Estimates for ideal, clean interfaces

Ti(0001) in contact with VC(001) (rock salt structure) by ML-estimated r2SCAN+rVV10 (remark: this method has passed no lab check, and failed one on pairs that react) => reversible work per unit area to separate the interface into two free surfaces 4.47 J/m^2
Al(001) in contact with ZnF2(110) (rutile structure) by ML-estimated r2SCAN+rVV10 (remark: this method failed a lab check: a work of adhesion's change between two substrates) => reversible work per unit area to separate the interface into two free surfaces 0.64 J/m^2
Fd-3m HfMo2(110) on P-4m2 Ga2AsP(112) [zincblende (110)] by ML-estimated r2SCAN+rVV10 (remark: this method failed a lab check: work of separation) => work per unit area to separate the interface into two free surfaces 3.44 J/m^2
TlCl(110)/PbTe(110) interface by ML-estimated r2SCAN+rVV10 => work per unit area to separate the interface into two free surfaces 0.45 J/m^2
Na(111)/CaAg(010) interface by ML-estimated r2SCAN+rVV10 => work per unit area to separate the interface into two free surfaces 0.65 J/m^2
MgAg(100)/V3B4(001) interface by ML-estimated r2SCAN+rVV10 => work per unit area to separate the interface into two free surfaces 2.56 J/m^2
MgAl2Se4(0001)/Sr3Ti2O7(001) interface by ML-estimated r2SCAN+rVV10 => work per unit area to separate the interface into two free surfaces 0.28 J/m^2
CaS(100)/MgBe2N2(10-11) interface by ML-estimated r2SCAN+rVV10 => work per unit area to separate the interface into two free surfaces 0.47 J/m^2
Ru(10-11)/SrGeTeO6(0001) interface by ML-estimated r2SCAN+rVV10 (remark: this method failed a lab check: work of separation) => work per unit area to separate the interface into two free surfaces 0.54 J/m^2
LaSn3(100)/BaGeF6(01-12) interface by ML-estimated r2SCAN+rVV10 (remark: this method failed a lab check: work of separation) => work per unit area to separate the interface into two free surfaces 1.18 J/m^2
YbIn(111)/SrGeTeO6(0001) interface by ML-estimated r2SCAN+rVV10 (remark: this method failed a lab check: work of separation) => work per unit area to separate the interface into two free surfaces 1.97 J/m^2
Ta2N(0001)/LaMg3(111) interface by ML-estimated r2SCAN+rVV10 => work per unit area to separate the interface into two free surfaces 3.18 J/m^2
Cr(100)/LiZnN(110) interface by ML-estimated r2SCAN+rVV10 (remark: this method failed a lab check: work of separation) => work per unit area to separate the interface into two free surfaces 2.41 J/m^2
cubic La(100)/Sr3SnO(100) interface by ML-estimated r2SCAN+rVV10 => work per unit area to separate the interface into two free surfaces 1.69 J/m^2
La(111) on NaF(001) (rock salt structure) by ML-estimated r2SCAN+rVV10 (remark: this method failed a lab check: a work of adhesion's change between two substrates) => reversible work per unit area to separate the interface into two free surfaces 0.5 J/m^2
Cu(111) in contact with PbWO4(001) (scheelite structure) by ML-estimated r2SCAN+rVV10 (remark: this method failed a lab check: a work of adhesion's change between two substrates) => reversible work per unit area to separate the interface into two free surfaces 0.8 J/m^2
Pd(001) in contact with B2O3(01−11) (trigonal boria structure) by ML-estimated r2SCAN+rVV10 (remark: this method failed a lab check: a work of adhesion's change between two substrates) => reversible work per unit area to separate the interface into two free surfaces 0.5 J/m^2
α-W(110)/Co2Al9(011) interface by ML-estimated r2SCAN+rVV10 => work per unit area to separate the interface into two free surfaces 4.27 J/m^2
YN(100)/SrSe(100) interface by ML-estimated r2SCAN+rVV10 => work per unit area to separate the interface into two free surfaces 0.52 J/m^2
Ir(111) in contact with VB(111) (CrB structure) by ML-estimated r2SCAN+rVV10 (remark: this method has passed no lab check, and failed one on pairs that react) => reversible work per unit area to separate the interface into two free surfaces 5.08 J/m^2
Cd(0001) in contact with NbSi2(0001) (C40 structure) by ML-estimated r2SCAN+rVV10 (remark: this method has passed no lab check, and failed one on pairs that react) => reversible work per unit area to separate the interface into two free surfaces 1.88 J/m^2
BaAg5(11-21)/Si2N2O(110) interface by ML-estimated r2SCAN+rVV10 (remark: this method failed a lab check: work of separation) => work per unit area to separate the interface into two free surfaces 1.75 J/m^2
RbLaS2(10-11)/AlF3(11-20) interface by ML-estimated r2SCAN+rVV10 => work per unit area to separate the interface into two free surfaces 0.93 J/m^2
Ca3WO6(001)/SiSe2(110) interface by ML-estimated r2SCAN+rVV10 => work per unit area to separate the interface into two free surfaces 0.37 J/m^2